ML estimates for real and hypothetical materials:

ML-RPBE gives HfZnIn2 (110) (Cmcm) a DFT-RPBE adsorption energy E_ads of H of -0.1 eV. ML-r2SCAN+rVV10 gives K2Pt(OH)6 (P-3) (remark: without LO-TO splitting) a highest optical phonon frequency at Γ of 3699 cm⁻¹. ML-r2SCAN+rVV10 gives BaBr2(001) deposited on RbCl(100) (remark: this method failed a lab check) a separation work of 0.3 J/m^2. ML-r2SCAN with HSE06 band edges gives interstitial Zn in AgZnNbO4 (P21/c) (in the growth that favours it most) (remark: further charges may be stable) a formation energy with the Fermi level at midgap of 2.8 eV. ML-r2SCAN+rVV10 predicts that NdBCSe (Cmce) has a heat of formation of -1.1 eV/atom. ML-HSE06 gives non-crystalline Se-Si (27 at.% Si, balance Se) (remark: a learned potential made the glass) an estimated gap without tail states of 2.8 eV. ML-r2SCAN+rVV10 with HSE06 band edges gives a film of ZrRu(110) on cubic GaN(100) (remark: this method failed a lab check) an n-SBH of 1.0 eV. ML-r2SCAN gives Ba2ScGa2Si2 (Immm) a heat of formation of -0.6 eV/atom. ML-r2SCAN+rVV10 predicts that non-crystalline Ge-Te-Sb-As (30 at.% Te, 24 at.% Sb and 16 at.% As, balance Ge) (remark: a learned potential made the glass) has a volumetric mass density of 5.6 g/cm³. ML-r2SCAN+rVV10 gives HfSe2(0001) deposited on BaS(100) (remark: this method failed a lab check) a separation work of 0.3 J/m^2. ML-HSE06 with spin–orbit coupling predicts that AlAsSb (Sb fraction 0.875)/In0.25Al0.4375Ga0.3125Sb, (001) orientation, at the in-plane lattice constant of GaSb (remark: this method failed a lab check) has a CBO (In0.25Al0.4375Ga0.3125Sb − AlAs0.125Sb0.875) of -0.1 eV. ML-HSE06 with spin–orbit coupling gives AlAs0.625P0.375/AlAs0.125P0.875 on GaP(001) (remark: this method failed a lab check) a CBO (AlAs0.125P0.875 − AlAs0.625P0.375) of -0.1 eV.